Surrogate-model predictions

Formula & Symmetry & System & Theory & Remark & Result \\
\hline
Si & - & complex of interstitial N and interstitial Mn & estimated HSE06 & shallow levels aren't counted & trap level E$_{t}$ − E$_{v}$ (+1/0) 0.6 eV \\
cubic BN & - & complex of interstitial Cr and a Se dopant on a N site & ML-predicted HSE06 & - & E$_{b}$ for (Se$_\text{N}$–Cr$_\text{i}$)$^{•••}$ formed from Se$_\text{N}^{•}$ + Cr$_\text{i}^{••}$ (positive = bound) -1.56 eV \\
α-quartz SiO$_{2}$ & P3$_{2}$21 & complex of interstitial H and a P dopant on a Si site & ML-estimated HSE06 & shallow levels aren't counted & trap level E$_{t}$ − E$_{v}$ (+2/0) 3.31 eV \\
3C-SiC & F-43m & B on C's site next to interstitial Cl & estimated HSE06 & - & E$_{b}$ for (B$_\text{C}$–Cl$_\text{i}$)$^{×}$ formed from B$_\text{C}$′ + Cl$_\text{i}^{•}$ (positive = bound) 1.59 eV \\
monoclinic HfO2 & P21/c & In on Hf's site next to interstitial N & ML-predicted HSE06 & - & E$_{b}$ for (In$_\text{Hf}$–N$_\text{i}$)$^{••}$ formed from In$_\text{Hf}$′ + N$_\text{i}^{•••}$ (positive = bound) 1.35 eV \\
bixbyite In$_{2}$O$_{3}$ & Ia-3 & interstitial Ni diffusion, charge state 0 & estimated HSE06 & - & migration barrier 0.99 eV \\
Ge & - & complex of a substitutional Zn impurity and a substitutional P impurity & surrogate HSE06 & - & E$_{b}$ for (P$_\text{Ge}$–Zn$_\text{Ge}$)′ formed from P$_\text{Ge}^{•}$ + Zn$_\text{Ge}$′′ (positive = bound) 0.9 eV \\
2H-MoS2 & P63/mmc & Hf on Mo's site next to Ta on Mo's site & estimated HSE06 & shallow levels aren't counted & trap level E$_{t}$ − E$_{v}$ (-1/-2) 0.58 eV \\
gallium nitride GaN & - & complex of interstitial Ga and a C dopant on a Ga site & ML-predicted HSE06 & shallow levels aren't counted & trap depth E$_{c}$ − E$_{t}$ (+4/+2) 2.25 eV \\
cubic Y$_{2}$O$_{3}$ & Ia-3 & complex of a C dopant on an O site and an Al dopant on an Y site & ML-estimated HSE06 & - & E$_{b}$ for (Al$_\text{Y}$–C$_\text{O}$)′ formed from Al$_\text{Y}^{×}$ + C$_\text{O}$′ (positive = bound) 0.93 eV \\
rutile SnO$_{2}$ & P4$_{2}$/mnm & interstitial Cr diffusion, charge state +2 & ML-estimated r2SCAN & - & migration barrier 0.78 eV \\
theta-Al$_{2}$O$_{3}$ & C2/m & complex of interstitial Fe and a Ni dopant on an Al site & ML-HSE06 & - & E$_{b}$ for (Ni$_\text{Al}$–Fe$_\text{i}$)$^{×}$ formed from Ni$_\text{Al}$′ + Fe$_\text{i}^{•}$ (positive = bound) 1.09 eV \\
indium gallium zinc oxide InGaZnO$_{4}$ & P2/m & complex of interstitial Co and a Ca dopant on a Zn site, atomically ordered alloy & ML-estimated HSE06 & - & E$_{b}$ for (Ca$_\text{Zn}$–Co$_\text{i}$)$^{•••}$ formed from Ca$_\text{Zn}^{×}$ + Co$_\text{i}^{•••}$ (positive = bound) 0.12 eV \\
monoclinic ZrO$_{2}$ & P2$_{1}$/c & interstitial Na diffusion, charge state +1 & surrogate HSE06 & - & migration barrier 2.28 eV \\
gallium phosphide GaP & - & complex of a P vacancy and a Ge dopant on a Ga site & ML-predicted HSE06 & - & E$_{b}$ for neutral defects (positive = bound) 2.11 eV \\
magnesium oxide MgO & - & complex of interstitial O and a Ti dopant on a Mg site & ML-predicted HSE06 & shallow levels aren't counted & trap level E$_{t}$ − E$_{v}$ (+2/+1) 2.82 eV \\
beta-Ga2O3 & C2/m & Mo on Ga's site next to interstitial Li & ML-HSE06 & - & E$_{b}$ for neutral defects (positive = bound) 0.08 eV \\
rutile GeO$_{2}$ & P4$_{2}$/mnm & complex of interstitial C and a Sc dopant on a Ge site & ML-HSE06 & - & E$_{b}$ for (Sc$_\text{Ge}$–C$_\text{i}$)$^{×}$ formed from Sc$_\text{Ge}$′ + C$_\text{i}^{•}$ (positive = bound) 0.87 eV \\
bromellite (BeO) & - & complex of interstitial Cl and an O vacancy & ML-predicted HSE06 & shallow levels aren't counted & trap level E$_{t}$ − E$_{v}$ (+3/+1) 2.2 eV \\
aluminum arsenide AlAs & - & interstitial Mo diffusion, charge state +4 & ML-estimated HSE06 & - & migration barrier 1.97 eV \\
aluminum nitride AlN & - & complex of interstitial N and a Fe dopant on an Al site & ML-predicted HSE06 & shallow levels aren't counted & trap level E$_{t}$ − E$_{v}$ (-2/-4) 5.43 eV \\
rhombohedral YOF & R-3m & diffusion of Y-site Ti via Y vacancies, charge state -2 & estimated HSE06 & - & migration barrier 3 eV \\
ordered Hf$_{0.5}$Zr$_{0.5}$O$_{2}$ & Pc & complex of an Y dopant on a Hf site and a Na dopant on a Zr site, atomically ordered alloy & ML-predicted HSE06 & - & E$_{b}$ for E$_{F}$ at midgap (positive = bound) -0.38 eV \\
HfSiO$_{4}$ & I4$_{1}$/amd & complex of a Sn dopant on a Si site and an Al dopant on a Si site & surrogate HSE06 & - & E$_{b}$ for (Al$_\text{Si}$–Sn$_\text{Si}$)′′′ formed from Al$_\text{Si}$′ + Sn$_\text{Si}$′′ (positive = bound) -0.43 eV \\
ZnS & F-43m & Hf migration by the interstitial mechanism, zinc-blende, charge +2 & ML-predicted r2SCAN & - & migration barrier 1.35 eV \\
cubic diamond (C) & - & complex of interstitial Li and a substitutional Si impurity & ML-predicted HSE06 & shallow levels aren't counted & trap level E$_{t}$ − E$_{v}$ (0/-1) 4.41 eV \\
Cu2O & Pn-3m & Pt migration by the interstitial mechanism, cuprite, charge 0 & surrogate HSE06 & - & migration barrier 0.86 eV \\
2H-WS$_{2}$ & - & complex of interstitial Na and an In dopant on a W site & ML-HSE06 & - & E$_{b}$ for (In$_\text{W}$–Na$_\text{i}$)′ formed from In$_\text{W}$′′ + Na$_\text{i}^{•}$ (positive = bound) 0.88 eV \\
Cu & Fm-3m & As migration by the vacancy mechanism, fcc, on Cu's site, paired with a vacancy of Cu & surrogate r2SCAN & - & migration barrier 0.85 eV \\
cadmium telluride CdTe & - & complex of a Zn dopant on a Cd site and a Sb dopant on a Cd site & ML-estimated HSE06 & - & E$_{b}$ for E$_{F}$ at midgap (positive = bound) 0.09 eV \\
zinc-blende BAs & F-43m & diffusion of B-site Ge via B vacancies, charge state -1 & ML-HSE06 & - & migration barrier 3.76 eV \\
zinc-blende GaAs & F-43m & Ag on Ga's site next to Re on Ga's site & ML-predicted HSE06 & - & E$_{b}$ for E$_{F}$ at midgap (positive = bound) 0.68 eV \\